Rough figures, taken from calculations and perturbed at random

β-Si3N4, C at the Si position paired with Mg at the Si position by approximate HSE (remark: the host may rearrange around C_Si–Mg_Si(+1)) -> trap depth Ec − Et (0/+) 5.05 eV
zinc-blende Si0.5Ge0.5, P at the Si position paired with a Si vacancy, an ordered alloy by approximate HSE (remark: P_Si–v_Si(-1) can rearrange into a lower defect; P_Si–v_Si can rearrange into a lower defect) -> trap depth Ec − Et (-/0) 0.68 eV
monoclinic HfO2 (#14), C at the O position paired with S at the O position by approximate HSE (remark: C_O–S_O(+6) may not be converged; C_O–S_O(+4) may not be converged; a level of C_O–S_O may be missing) -> trap depth Ec − Et (4+/6+) 3.38 eV
Si-I, substitutional Se atom paired with Ni at an interstitial site by approximate HSE -> trap depth Ec − Et (0/+) 0.36 eV
hafnon (HfSiO4), P at the Si position paired with an O vacancy by approximate HSE -> trap depth Ec − Et (-/+) 1.54 eV
sinoite (Si2N2O), H at an interstitial site paired with H at an interstitial site by approximate HSE (remark: the host may rearrange around H_i–H_i(-2)) -> trap depth Ec − Et (2-/0) 0.88 eV
wurtzite ZnO, Cl at the O position paired with an O vacancy by approximate HSE -> trap depth Ec − Et (+/3+) 1.4 eV
4H-SiC, B at the Si position paired with a C vacancy by approximate HSE -> trap depth Ec − Et (0/+) 1.12 eV
cubic In2O3, Zr at the In position paired with a native O interstitial by approximate HSE -> trap depth Ec − Et (+/2+) 2.2 eV
α-quartz GeO2 (#152), Si at the Ge position paired with a Ge vacancy by approximate HSE (remark: Si_Ge–v_Ge(0) has rearranged away from the named sites; the host may rearrange around Si_Ge–v_Ge(0); the host may rearrange around Si_Ge–v_Ge(-2); Si_Ge–v_Ge can rearrange into a lower defect) -> trap depth Ec − Et (2-/0) 2.09 eV
zinc-blende ZnSe (#216), N at the Se position paired with a Zn vacancy by approximate HSE (remark: the host may rearrange around N_Se–v_Zn(+1); N_Se–v_Zn can rearrange into a lower defect) -> trap depth Ec − Et (2-/+) 1.35 eV
cubic GaAs, Se at the As position paired with an As vacancy by approximate HSE (remark: the host may rearrange around Se_As–v_As(0); Se_As–v_As(-2) can rearrange into a lower defect; Se_As–v_As can rearrange into a lower defect) -> trap depth Ec − Et (2-/0) 0.1 eV